Within ML-r2SCAN meta-GGA, tetragonal Zr2Sc3In3Ni4Hg2 [P4/mmm] is found to have a plasma frequency of 3.34 eV.
Within ML-r²SCAN+rVV10, K2LiEuI6 [Fm-3m] is found to have a plasma frequency of 0.99 eV.
Ba4Cu3Sn7Pd2 [Imma] was studied in ML-r2SCAN meta-GGA, where its plasma frequency equals 2.90 eV.
Within ML-r2SCAN meta-GGA, monoclinic Y3NiGe3 [C2/m] is found to have a plasma frequency of 2.27 eV.